Properties predicted by machine learning for materials that may not exist (not simulated directly)

[ML-r2SCAN+rVV10] Cs4Ta2Ni3Ca2As7 (Pm): density of states at the Fermi level = 0.251 per eV per atom
[ML-r2SCAN] Sr2CdZn2S5 (Pbcn), at 300 K: coherence contribution to lattice thermal conductivity in percent = 22.8
[ML-r2SCAN] Co₂AgMo₂Pd₂Pt₁₁ (P6̄m2, hexagonal): real permittivity ε′ at 633 nm = -12.8
[ML-r2SCAN] Ba2PdSn3 (Fmmm): root-mean-square Fermi velocity = 3.83 ×10⁵ m/s
[ML-r2SCAN] KZn(SO₄)F (C2/c, monoclinic), (110)-oriented surface: offset of occupied surface levels above the VB edge = 0.55 eV
[ML-r2SCAN] PtZrO4 (Ima2), at 300 K: isochoric volumetric heat capacity = 2.58 MJ/(m³ K)
[ML-r2SCAN] HoZrBi (I4/mmm, tetragonal): elastic constant C66 = 64.0 GPa
[ML-r2SCAN+rVV10] Ta₂PtSe₄S₂ (Pmma, orthorhombic): Poisson's ratio σ = 0.261
[ML-r2SCAN] Ba3SiRu2O9 (P63/mmc), neutral O vacancy: M_tot(with vacancy) − M_tot(pristine) = 0.015 Bohr magnetons
[ML-r2SCAN] Sc₂MnS₃ (Pmm2, orthorhombic): degree of transport spin polarisation = -21 %
[ML-r2SCAN+rVV10] BaLa₂Pd (Cmcm, orthorhombic): absorptive part of the interband relative permittivity at 2 eV = 14.6
[ML-r2SCAN] Mn₁₅Rh₂Sn (P4/nmm, tetragonal): Young's modulus of elasticity = 122 GPa